A fitted model's guesses.

We ran ML-HSE06 with spin–orbit coupling on the Si/In0.4375Al0.125Ga0.4375P interface, pseudomorphic on Si0.75Ge0.25(001) (remark: this method failed a lab check) and found that its conduction-band offset (second layer minus the first layer) is 0.6 eV.
When the Si1−xGex (x = 0.25)/GaAs1−xSbx (x = 0.375) interface, pseudomorphic on InP(001) is calculated with ML-HSE06 with spin–orbit coupling (remark: this method failed a lab check), the conduction-band offset (second layer minus the first layer) is 0.4 eV.
When the GaAs1−xSbx (x = 0.875)/ZnTe interface, pseudomorphic on InAs(110) is calculated with ML-HSE06 with spin–orbit coupling (remark: this method failed a lab check), the conduction-band offset (second layer minus the first layer) is 0.8 eV.
We ran ML-HSE06 with spin–orbit coupling on the GaAs/Hg0.375Zn0.625S0.6875Se0.3125 interface, pseudomorphic on GaAs(001) (remark: this method failed a lab check) and found that its conduction-band offset (second layer minus the first layer) is -0.6 eV.
We ran ML-HSE06 with spin–orbit coupling on the GaAs1−xSbx (x = 0.0625)/ZnS0.3125Se0.5Te0.1875 interface, pseudomorphic on GaAs(001) (remark: this method failed a lab check) and found that its conduction-band offset (second layer minus the first layer) is 0.2 eV.
When the InxAl1−xAs (x = 0.9375)/Hg0.4375Zn0.25Mg0.3125Se interface, pseudomorphic on GaSb(001) is calculated with ML-HSE06 with spin–orbit coupling (remark: this method failed a lab check), the conduction-band offset (second layer minus the first layer) is 0.2 eV.
We ran ML-HSE06 with spin–orbit coupling on Zn0.125Cd0.875Se/Cd0.625Mg0.375Te0.0625Se0.9375 on Ge(001) (remark: this method failed a lab check) and found that its conduction-band offset (second layer minus the first layer) is 0.4 eV.
We ran ML-HSE06 with spin–orbit coupling on the InxAl1−xP (x = 0.6875)/Hg0.375Zn0.625S0.5Te0.5 interface, pseudomorphic on InAs(001) (remark: this method failed a lab check) and found that its conduction-band offset (second layer minus the first layer) is -0.4 eV.